Estimates for ideal, clean interfaces

Ni(111)/Zr3Al3C5(0001); estimated r²SCAN+rVV10; ideal work of separation: 3.71 J m-2
Bi2O2Te(112)/PdSe(100); estimated r²SCAN+rVV10; ideal work of separation: 0.82 J m-2
BaPd(010)/Ti(10-11); estimated r²SCAN+rVV10; ideal work of separation: 1.93 J m-2
ZrTe(11-20)/TaP(103); estimated r²SCAN+rVV10; ideal work of separation: 1.89 J m-2
ThIr5(10-10)/SrZnF4(101); estimated r²SCAN+rVV10 (remark: this method failed a lab check: work of separation); ideal work of separation: 1.99 J m-2
Au(001) deposited on W-terminated W2B(001); estimated r²SCAN+rVV10 (remark: this method has passed no lab check, and failed one on pairs that react); ideal work of separation: 4.05 J m-2
Sr3Sn2O7(100)/FeSe2(101); estimated r²SCAN+rVV10; ideal work of separation: 0.51 J m-2
FeAs2(010)/cubic ZnS(111)A; estimated r²SCAN+rVV10; ideal work of separation: 0.8 J m-2